All values below are estimates from a machine-learned model of what the named method would give, not calculations or measurements. Some random noise has been added.

Evaluating the work of adhesion (energy per area to part the interface into relaxed surfaces, leaving the impurity where the energy is lower) for Al3Sc(111) on TaSi2(0001) (C40 structure) with Cl at a coverage of 1/3 ML between them (remark: this method has passed no lab check, and failed one on pairs that react) with surrogate r2SCAN+rVV10 gives 0.81 J/m².
The surrogate r2SCAN result for the interfacial segregation energy of the S interstitial at the buried interface of Zr2Cu (relaxed from COD 1524981)-covered Si(111) (remark: an idealized interface) is -3.3 eV.
Result for interstitial W trapped by a single NV defect in Si, surrogate HSE06 level, capture energy (drop in energy on adding one neutral interstitial to the neutral cluster): about 3.2 eV.
We report the surrogate r2SCAN segregation energy (best interface site versus semiconductor bulk, negative values favour pile-up) for an extra Cl atom between lattice sites in the interfacial region of PdIn/Ge(001) (remark: an idealized interface) as about -2.76 eV.
Density functional theory with surrogate HSE06 puts the pairing energy (isolated neutral defects minus neutral pair, positive if bound) for Ti substituting for Ce next to one Y atom in place of a host Ce atom in CeO2 (Fm-3m) at about 0.70 eV.
The work of separation after relaxation that surrogate r2SCAN assigns to Bi(0001) on Al-ended Nb2AlC(0001) (211 MAX structure) with an amount of Cl equivalent to 0.43 ML where the two meet (remark: not checked against measurements) is 0.4 J/m2.
Surrogate HSE06 | the first-neighbour pair formed by Br at a site normally held by Ge and the F_i defect in SiGe | binding energy (energy released when two neutral defects form a neutral pair) | about 2.2 eV
The entry for the nearest-neighbour configuration of interstitial Na and an interstitial N atom in rhombohedral LaAlO3 records the surrogate HSE06 neutral-pair binding energy as 3.97 eV.
With the surrogate r2SCAN functional, the segregation energy (best interface site versus semiconductor bulk, negative values favour pile-up) for an extra N atom between lattice sites at the boundary between Si(111) and a film of Ni3Ge (Cu3Au type) (remark: an idealized interface) works out to -2.7 eV.
Q: What is the surrogate HSE06 neutral-pair binding energy (positive when the pair is more stable than its separate neutral parts) for a single Ru interstitial and a single P atom replacing Ge in adjacent positions in the SiGe, ordered as zinc blende (the real alloy is random) lattice? A: 0.3 eV.
Checked the surrogate HSE06 defect-defect binding energy for the nearest-neighbour pair of Pd at an interstitial site and Fe on the Sr sublattice in tetragonal SrTiO3 (remark: all defects neutral) and got 2.9 eV.
With exchange and correlation described by surrogate r2SCAN, the interface segregation energy for one Be atom in place of a host Si atom at an interface site in the La (fcc)/Si(001) stack (remark: an idealized interface) is -1.8 eV.
Checked the surrogate r2SCAN best-site segregation energy (interface minus semiconductor interior) for substitutional Ge on the Si site at the plane of contact between VGe2 and Si(001) (remark: an idealized interface) and got 0.03 eV.
Within surrogate HSE06, the complex binding energy (sum of the two neutral formation energies minus that of the neutral pair) for a single Sc interstitial immediately neighbouring substitutional Ga on the Ge site in SiGe (F-43m) comes to 1.55 eV.
Density functional theory with surrogate r2SCAN+rVV10 puts the relaxed adhesion energy (work per area to split the interface, minimized over which surface keeps the impurity) for Bi(0001) bonded to MoN-ended δ-MoN-type MoN(11-20) with N at a coverage of 1.86 ML in between (remark: this method has passed no lab check, and failed one on pairs that react) at 0.42 J/m².
Q: What is the surrogate r2SCAN energy of segregation (dopant at the optimal interface site minus dopant in the semiconductor) for an extra N atom between lattice sites where In (body-centred tetragonal) meets Si(110) (remark: an idealized interface)? A: -1.4 eV.
The entry for an interface between W and Si(001) containing the H interstitial (remark: an idealized interface) records the surrogate r2SCAN interfacial dopant segregation energy as -0.9 eV.
For a system consisting of a single Nb interstitial held at a vacancy whose nearest neighbours include two Bi in Si (Fd-3m), the surrogate HSE06 neutral-interstitial binding energy is 2.0 eV.
